{"formula": "Re(0001)/Ta2C(0001)", "xc": "ML-r2SCAN+rVV10", "metal–substrate distance [Å]": 2.34}
{"formula": "Zn(0001)/Mo2N(101)", "xc": "ML-r2SCAN+rVV10", "metal–substrate distance [Å]": 1.77}
{"formula": "Pt3Sn(111)/rutile-type GeO2(100)", "xc": "ML-r2SCAN+rVV10", "metal–substrate distance [Å]": 2.54}
{"formula": "Co(0001)/Ta2C(0001)", "xc": "ML-r2SCAN+rVV10", "metal–substrate distance [Å]": 2.17}
{"formula": "Cd(0001) on YB2(10−11) (aluminium diboride structure)", "xc": "ML-r2SCAN+rVV10", "metal–substrate distance [Å]": 2.43}
{"formula": "Sn(100)/LaScO3(010)", "xc": "ML-r2SCAN+rVV10", "metal–substrate distance [Å]": 2.11}
{"formula": "Ir(111) on NbC(001) (rock salt structure)", "xc": "ML-r2SCAN+rVV10", "metal–substrate distance [Å]": 2.04}
{"formula": "Cu(111)/La2SiO5(−101)", "xc": "ML-r2SCAN+rVV10", "metal–substrate distance [Å]": 1.90}